# ML estimates for known or invented materials (not first-principles results)

We ran ML-DD-RSH-CAM on an O vacancy (V_O) in SFeO2 (P21/m, monoclinic) (remark: further charges may be stable) and found that its transition level above valence band (+1/0) is 1.34 eV.
When an Ag-on-Al substitution (Ag_Al) in Al4C2SeS (I-4, tetragonal) is calculated with an ML model of the study of a defect (r2SCAN, against HSE06's band edges) (remark: further charges may be stable), the defect's formation energy in mid-gap, under the growth that favours it is 4.04 eV.
When Cs3RbZn2H8 (Cm, monoclinic) is calculated with ML-r²SCAN, the mean electron effective mass is 0.76 electron masses.
We ran ML-r²SCAN on Y2MnIr4P3 (P-4m2, tetragonal) and found that its formation energy is -1.04 eV per atom.
We ran ML-r²SCAN on amorphous Al53Y47 oxynitride with 50% N (remark: a learned potential made the glass) and found that its static dielectric constant is 15.5.
When hexagonal NbN(10-11)/rhombohedral Bi2Se3(0001) is calculated with ML-r2SCAN+rVV10 with HSE06 band edges (remark: this method failed a lab check), the electron barrier is -0.73 eV.
When N on Se's site in Cu3GaAl2Se6 (C2) is calculated with ML-r2SCAN with HSE06 band edges (remark: further charges may be stable), the transition level above valence band (0/-1) is 0.18 eV.
When an interstitial Cu atom (Cu_i) in CdP2 (P43212, tetragonal) (at the allowed chemical potentials that minimize its formation energy) is calculated with ML-r2SCAN with HSE06 band edges (remark: further charges may be stable), the formation energy with Fermi level in mid gap is 1.31 eV.
When F-43m BP(110) on Amm2 KNbO3(010), fit 4 is calculated with ML-r2SCAN+rVV10 with HSE06 band edges, the valence offset (film less substrate) is 2.73 eV.
When Ga0.14Ge0.08Si0.2Se0.58 glass is calculated with ML-r2SCAN+D3 (remark: a learned potential made the glass), the formation energy is -0.37 eV/atom.
We ran ML-r2SCAN+rVV10 on P63/mmc Zn(0001) on Pm-3m ScPt(110) (remark: this method failed a lab check) and found that its work of separation is 2.00 J/m².
We ran ML-r²SCAN on Ca2IrFe2P3 (P63/mmc, hexagonal) and found that its plasma frequency is 2.05 eV.
We ran ML-r2SCAN+rVV10 with HSE06 band edges on P-4m2 AlGaAs2(112) [zincblende (110)] on Fm-3m HfO2(111) and found that its valence offset (film less substrate) is 3.35 eV.
When Co6MnO8 (Fm-3m, cubic) is calculated with ML-r2SCAN+U (remark: without LO-TO splitting), the highest zone-center phonon frequency is 598 cm⁻¹.
We ran ML-r2SCAN+rVV10 on amorphous Si58Co42 oxynitride with 74% N (remark: a learned potential made the glass) and found that its formation energy is -1.18 eV/atom.
When ZnTe(001) with a Mo2B overlayer is calculated with ML-r2SCAN with HSE06 band edges (remark: this method failed a lab check), the electron barrier is 1.45 eV.
We ran ML-r2SCAN+rVV10 on In0.59Si0.23Zr0.18O1.705 glass (remark: a learned potential made the glass) and found that its density is 5.57 g/cm³.
We ran ML-HSE on K2VAgSbSe2S5 (P3121, trigonal) and found that its estimated band gap is 0.87 eV.
We ran ML-r²SCAN on the (010) surface of ScGd2O5 (Pmmn) (from the bulk band edges) and found that its ionization potential is 4.80 eV.
When the Si3Sn3TeSeF12(011) surface (P21/c, monoclinic) is calculated with ML-r2SCAN+rVV10, the ionization potential is 5.97 eV.
We ran ML-r²SCAN on SrLi2O2 (I41/amd, tetragonal) (remark: without LO-TO splitting) and found that its highest zone-center phonon frequency is 652 cm⁻¹.
We ran an ML model of a dielectric-dependent hybrid + SOC on a KNbO3/BaxSr1−xZrO3 (x = 0.5) heterostructure, strained to BiInO3 (001) (remark: this method failed a lab check) and found that its electron barrier from the first layer into the second is 2.21 eV.
We ran ML-r²SCAN on Mn3Sn2Te3Se4 (Pm, monoclinic) and found that its formation energy is -0.55 eV per atom.
We ran ML-r2SCAN with HSE06 band edges on a Ca self-interstitial (Ca_i) in BaCa5O6 (C2/m, monoclinic) (at the allowed chemical potentials that minimize its formation energy) (remark: further charges may be stable) and found that its formation energy with Fermi level in mid gap is 2.65 eV.
We ran ML-r2SCAN+rVV10 with HSE06 band edges on a cubic Bi4Si3O12(100)/cubic InP(100) junction, lattice match 2 and found that its valence offset (film less substrate) is -1.97 eV.
We ran ML-r²SCAN on a dilute Al solute in Cu (Fm-3m) and found that its heat of solution from its element is -0.76 eV.
When Y0.68Al0.24Mg0.08O1.46 glass is calculated with ML-r2SCAN+rVV10 (remark: a learned potential made the glass), the density is 4.62 g/cm³.
We ran ML-r²SCAN on the (110) surface of W3NiB3 (Cmcm) and found that its adsorption energy of H by r2SCAN is -0.95 eV.
We ran an ML model of a learned potential on As0.16Te0.2Se0.35S0.29 glass and found that its density is 4.07 g/cm³.
We ran ML-r²SCAN on the (110) surface of MgNb6Au (Pm-3) and found that its work function is 3.90 eV.
We ran ML-r2SCAN with HSE06 band edges on AlGaAs2(001) with a VPd3 overlayer (remark: this method failed a lab check) and found that its electron barrier is 0.98 eV.
We ran ML-r²SCAN on YNiAgGa2 (P4/nmm, tetragonal) and found that its plasma frequency is 5.19 eV.